# Estimates from a network trained on simulations for materials that may not exist (not first-principles results)

When cubic HfRh2Cu (Fm-3m, #225) is calculated with ML-DFT-r2SCAN, the cohesive energy with spin-orbit coupling is 5.77 eV/atom. When orthorhombic Y2Ir5N4 (Fmmm, #69) is calculated with ML-DFT-r2SCAN, the cohesive energy with spin-orbit coupling is 6.07 eV/atom. When CaAu2Sb (Fm-3m) is calculated with ML-DFT-r2SCAN, the cohesive energy with spin-orbit coupling is 3.51 eV/atom. When Ag2Au5 (C2/c) is calculated with ML-DFT-r2SCAN, the cohesive energy with spin-orbit coupling is 3.40 eV/atom. When tetragonal ScNi2IrB (P4/mmm, #123) is calculated with ML-DFT-r2SCAN, the cohesive energy with spin-orbit coupling is 5.70 eV/atom. We ran ML-DFT-r2SCAN on orthorhombic Ca2In11SbPd2Pt7 (Imm2, #44) and found that its cohesive energy with spin-orbit coupling is 3.92 eV/atom. When Tl5Cd2Sn4I16Cl (P-1) is calculated with ML-r2SCAN+rVV10, the cohesive energy with spin-orbit coupling is 2.19 eV/atom. We ran ML-DFT-r2SCAN on KBiO2 (C2/c) and found that its cohesive energy with spin-orbit coupling is 3.48 eV/atom. When orthorhombic In2B2Rh9W2 (Immm, #71) is calculated with ML-DFT-r2SCAN, the cohesive energy with spin-orbit coupling is 5.63 eV/atom. When Mg2U3Zn (P-3m1) is calculated with ML-DFT-r2SCAN, the cohesive energy with spin-orbit coupling is 3.25 eV/atom. When orthorhombic Ta4Mo3Au (Pmmm, #47) is calculated with ML-DFT-r2SCAN, the cohesive energy with spin-orbit coupling is 6.50 eV/atom. We ran ML-DFT-r2SCAN on hexagonal YPtGe (P-6m2, #187) and found that its cohesive energy with spin-orbit coupling is 5.54 eV/atom. We ran ML-r2SCAN+rVV10 on monoclinic Tl3Sb2I6Cl3 (Cm, #8) and found that its cohesive energy with spin-orbit coupling is 2.23 eV/atom. When MgPt2Mn (Cmmm) is calculated with ML-DFT-r2SCAN, the cohesive energy with spin-orbit coupling is 4.59 eV/atom. We ran ML-DFT-r2SCAN on cubic Tb5Mg24 (I-43m, #217) and found that its cohesive energy with spin-orbit coupling is 2.21 eV/atom. We ran ML-r2SCAN+rVV10 on monoclinic ordered SnTe0.5S0.5 (P21/m, #11) and found that its cohesive energy with spin-orbit coupling is 3.27 eV/atom.